Estimated by a model fitted to DFT

1. tetragonal Hf₃Ge₂ (110)/cubic La (111) interface: ML-r²SCAN+rVV10 work of separation 3.13 J/m²
2. cubic LaRu₂ (100)/cubic DyH₂ (110) interface: ML-r²SCAN+rVV10 work of separation 2.24 J/m²
3. La (001)/Ta-ended aluminium diboride-structured TaB₂ (0001): ML-r²SCAN+rVV10 (remark: this method has passed no lab check, and failed one on pairs that react) work of separation 2.87 J/m²
4. P-6m2 WN(10-10) on Fm-3m NaBr(110): ML-r²SCAN+rVV10 (remark: this method failed a lab check: work of separation) work of separation 0.29 J/m²
5. Fm-3m ThN(100) on I-4 Cu2ZnGeTe4(001): ML-r²SCAN+rVV10 (remark: this method failed a lab check: work of separation) work of separation 1.91 J/m²
6. cubic SrHg (110)/tetragonal Pr₂O₂Te (101) interface: ML-r²SCAN+rVV10 (remark: this method failed a lab check: work of separation) work of separation 0.89 J/m²
7. L12 NbIr₃ (110)/monoclinic YTaO₄ (001) interface: ML-r²SCAN+rVV10 (remark: this method failed a lab check: work of separation) work of separation 1.85 J/m²
8. Y (0001)/TaN-ended TaN (112̄1) (ε-TaN type): ML-r²SCAN+rVV10 (remark: this method has passed no lab check, and failed one on pairs that react) work of separation 3.25 J/m²
9. Fm-3m Ir(100) on Pnma IrSi(011): ML-r²SCAN+rVV10 work of separation 4.54 J/m²
10. hexagonal Ti (0001)/perovskite Ti₃AlC (111) interface: ML-r²SCAN+rVV10 work of separation 5.49 J/m²
11. B2 TiTc (111)/rhombohedral CaPdF₆ (011̄2) interface: ML-r²SCAN+rVV10 (remark: this method failed a lab check: work of separation) work of separation 5.77 J/m²
12. skutterudite IrAs₃ (110)/antifluorite K₂Te (110) interface: ML-r²SCAN+rVV10 work of separation 0.9 J/m²
13. CuPd (110)/rock salt-structured ScN (001): ML-r²SCAN+rVV10 (remark: this method failed its lab check) work of separation 1.78 J/m²
14. cubic PrN (100)/rhombohedral LaAlO₃ (011̄2) interface: ML-r²SCAN+rVV10 work of separation 1.33 J/m²
15. AgMg (110)/X1 oxyorthosilicate-structured La₂SiO₅ (100): ML-r²SCAN+rVV10 (remark: this method failed a lab check: a work of adhesion's change between two substrates) work of separation 0.98 J/m²
16. fcc Rh (100)/orthorhombic BaAu₂P₄ (001) interface: ML-r²SCAN+rVV10 (remark: this method failed a lab check: work of separation) work of separation 4.11 J/m²
17. cubic GaAs (111)A/trigonal CaI₂ (0001) interface: ML-r²SCAN+rVV10 work of separation 0.22 J/m²
18. cubic PbTiO₃ (100)/trigonal MgBr₂ (0001) interface: ML-r²SCAN+rVV10 work of separation 0.35 J/m²
19. tetragonal Ta₂Si (211)/fcc Ag (100) interface: ML-r²SCAN+rVV10 work of separation 2.7 J/m²
20. fcc Al (100)/orthorhombic TiGe₂ (111) interface: ML-r²SCAN+rVV10 work of separation 1.73 J/m²
21. P-4m2 HgCdTe2(100) [zincblende (110)] on R3c BiAlO3(11-20): ML-r²SCAN+rVV10 work of separation 0.56 J/m²
22. orthorhombic SrNbO₃ (010)/tetragonal Pb₂ZrTiO₆ (110) [perovskite (100)] interface: ML-r²SCAN+rVV10 (remark: this method failed a lab check: work of separation) work of separation 3 J/m²
23. fcc Rh (111)/cubic LaRu₂ (111) interface: ML-r²SCAN+rVV10 work of separation 3.68 J/m²
24. orthorhombic V₆Si₅ (011)/trigonal Sc₂C (0001) interface: ML-r²SCAN+rVV10 work of separation 2.99 J/m²
25. C2/c Ta6S(10-1) on P4/mmm CoPt(100): ML-r²SCAN+rVV10 work of separation 4.56 J/m²
26. L12 ThRh₃ (100)/brownmillerite Ba₂In₂O₅ (100) interface: ML-r²SCAN+rVV10 (remark: this method failed a lab check: work of separation) work of separation 2.35 J/m²
27. tetragonal Mo₃B₂ (110)/wolframite InNbO₄ (110) interface: ML-r²SCAN+rVV10 (remark: this method failed a lab check: work of separation) work of separation 2.39 J/m²
28. B2 TiTc (100)/cubic MgSe₂ (100) interface: ML-r²SCAN+rVV10 (remark: this method failed a lab check: work of separation) work of separation 2.94 J/m²
29. δ-Ni₂Si (100)/monoclinic TaSb₂ (101̄) interface: ML-r²SCAN+rVV10 work of separation 2.22 J/m²
30. Os (0001)/tugarinovite-structured WO₂ (111): ML-r²SCAN+rVV10 (remark: this method has passed no lab check, and failed one on pairs that react) work of separation 3.01 J/m²
31. Al (001)/Sr-ended cubic perovskite-structured SrMoO₃ (001): ML-r²SCAN+rVV10 (remark: this method has passed no lab check, and failed one on pairs that react) work of separation 0.94 J/m²
32. cubic HoTe (100)/hexagonal PtSb (101̄1) interface: ML-r²SCAN+rVV10 work of separation 1.76 J/m²